Output of a DFT surrogate for known or invented materials (not first-principles results)

| formula | space group | theory | elastic constant (C44) [GPa] |
|---|---|---|---|
| Sr2Ga3AuAl4 | P-4m2 | ML-DFT-r2SCAN | 38.6 |